Surrogate-model predictions

1. wurtzite ZnO, H<sub>i</sub>–Cu<sub>i</sub> pair: ML-DFT-HSE06 binding energy E<sub>b</sub> for Cu<sub>i</sub>[+] + H<sub>i</sub>[+] → (Cu<sub>i</sub>–H<sub>i</sub>)[2+] (positive means attraction) -0.3 eV
2. Si<sub>2</sub>N<sub>2</sub>O in Cmc2<sub>1</sub>, #36, Li<sub>i</sub>–F<sub>O</sub> pair: ML-DFT-HSE06 binding energy E<sub>b</sub> for F<sub>O</sub>[-] + Li<sub>i</sub>[-] → (F<sub>O</sub>–Li<sub>i</sub>)[2-] (positive means attraction) -0.13 eV
3. ceria (CeO<sub>2</sub>), Li<sub>Ce</sub>–Ca<sub>Ce</sub> pair: ML-DFT-HSE06 binding energy E<sub>b</sub> for neutral defects (positive means attraction) 1.24 eV
4. wurtzite AlN, Mn<sub>Al</sub>–As<sub>N</sub> pair: ML-estimated DFT-HSE06 binding energy E<sub>b</sub> for As<sub>N</sub>[0] + Mn<sub>Al</sub>[+] → (As<sub>N</sub>–Mn<sub>Al</sub>)[+] (positive means attraction) 1.36 eV
5. HfZrO<sub>4</sub> in Pc, #7, Mg<sub>Zr</sub>–Cd<sub>Hf</sub> pair, ordered mixed crystal: surrogate DFT-HSE06 binding energy E<sub>b</sub> for neutral defects (positive means attraction) 1.19 eV
6. cubic Sc<sub>2</sub>O<sub>3</sub>, V<sub>Sc</sub>–Sr<sub>Sc</sub> pair: ML-estimated DFT-HSE06 binding energy E<sub>b</sub> for Sr<sub>Sc</sub>[-] + V<sub>Sc</sub>[+] → (Sr<sub>Sc</sub>–V<sub>Sc</sub>)[0] (positive means attraction) 1.31 eV
7. rutile GeO<sub>2</sub>, Li<sub>i</sub>–Cr<sub>i</sub> pair: ML-estimated DFT-HSE06 binding energy E<sub>b</sub> for Cr<sub>i</sub>[+] + Li<sub>i</sub>[+] → (Cr<sub>i</sub>–Li<sub>i</sub>)[2+] (positive means attraction) -0.06 eV
8. θ-Al2O3 in C2/m, Fe on Al's site next to Si on O's site: ML-DFT-HSE06 binding energy E<sub>b</sub> for Fe<sub>Al</sub>[-] + Si<sub>O</sub>[-] → (Fe<sub>Al</sub>–Si<sub>O</sub>)[2-] (positive means attraction) 0.4 eV